# Learned estimates of DFT results (not simulated directly)

formula & symmetry & case & functional & remark & result \\
\hline
AgGa$_{2}$V$_{3}$Ba$_{2}$ & Fmm2, No. 42 & - & ML-r2SCAN meta-GGA & - & elastic constant (C12) 25 GPa \\
Mg$_{4}$RbB$_{3}$N$_{6}$ & P2$_{1}$/c, No. 14 & - & ML-HSE06 hybrid DFT & - & estimated least direct gap 3.93 eV \\
P4/nbm BaAl$_{2}$Te$_{4}$(100) deposited on I$\bar{4}$ Hg$_{2}$GeSe$_{4}$(001) & - & - & ML-r²SCAN+rVV10 with HSE06 band edges & - & conduction offset (film less substrate) 0.88 eV \\
RuZn & P-6m2 & - & ML-r2SCAN meta-GGA & - & lead of parallel spins over the best other order 9 meV per magnetic atom \\
SrTe$_{2}$ & I4/mcm, No. 140 & - & ML-r²SCAN+rVV10 & - & elastic constant (C13) 18 GPa \\
Pnma BaCO3(101) on Fm-3m BaO(100) & - & - & ML-r²SCAN+rVV10 with HSE06 band edges & - & conduction offset (film less substrate) 0.89 eV \\
GaYCa$_{2}$S$_{5}$ & Cmc2$_{1}$, No. 36 & Ga-site vacancy, in the growth that favours it most & ML-r²SCAN with HSE06 band edges & further charges may be stable & formation energy with Fermi level at valence band top (charge +2) 0.15 eV \\
Ti4SiC2Ga & P-6m2 & - & ML-r2SCAN meta-GGA & - & absorption of a small sphere in water (400 to 700 nm) 14.4 μm²/μm³ \\